Estimates, from a fitted model

For each compound: ML-estimated formation enthalpy [eV/atom]; ML-estimated compression modulus [gigapascals]; ML-estimated thermal conductivity [W m⁻¹ K⁻¹]; ML-estimated Debye temperature [K]
Hg5 Si6: 0.10 54 10.0 180
Ga2 Ge2 Rh4 Tb1: -0.81 160 11.1 340
Fe1 Hf1: -0.29 163 57 370
Cr2 Te5: -0.29 39.5 2.96 190
Cl6 Cs2 Na1 Tb1 (Fm-3m, No. 225): -2.50 21.0 0.75 190
Al1 As3 Cr1: -0.33 77 4.17 330
Sr₂Au₁.₁₃Al₇.₈₇: -0.36 68 24.8 350
Cd3SnN: 0.15 67 8.1 180